{"compound": "Sn3GeS8", "space_group": "R-3m", "method": "ML-r²SCAN+rVV10", "estimated bandgap energy [eV]": 1.17}
{"compound": "stannite-type Cu2CdGeTe4", "method": "ML-r²SCAN+rVV10", "estimated bandgap energy [eV]": 0.14}
{"compound": "Cu4HfO4", "space_group": "P4_122", "method": "ML-r2SCAN", "estimated bandgap energy [eV]": 1.21}
{"compound": "Os3S3O2F2", "space_group": "P-1", "method": "ML-r²SCAN+rVV10", "estimated bandgap energy [eV]": 0.22}